Estimates, from a fitted model

For each compound: ML-estimated total thermal conductivity [W/(m K)]; ML-estimated melting temperature [K]
Ca1 I7 Nb1: 0.71 714
Br21 Co1 Cs6 Tb4: 0.56 991
C2 Fe1 V2: 20 2038
K3Bi2I6Cl3: 0.28 754
La2 S4 Zn1: 1.4 1668
Br6 Cl3 Rb3 Sb2: 0.36 812
I-42d Cu0.75Ag0.2InTe1.92Se0.08: 1.7 1003
Sc<sub>0.31</sub>Al<sub>0.69</sub>N: 11 2282
SrGa16S15: 4.3 1254
C2 Mg1 O6 Sr1: 3.1 1340
Zn2HgSe3: 1.3 1357
KBiTe2: 0.78 1030
P42/mnm Ba3Zr2Se7: 0.67 1679
Ag3 P1 Se4 (Pmn2<sub>1</sub>, orthorhombic): 0.33 887
Sr6Lu2Ge2Te8S3: 0.55 1491
Ibam RbAgS5: 0.71 636
Fe1 Ge3 Li1 O8: 4.1 1353
In5 Li1 S8: 2.4 1286
As2 Fe1 Tm1: 4.5 1563
Nb2 Pd1 S6 (C2/m, monoclinic): 13 1440
BeGeSb2: 21 999
Br1 O4 Re3: 5.3 1316
KH2SeNS3: 0.9 468
Cu4 La1 Sb12: 3.5 977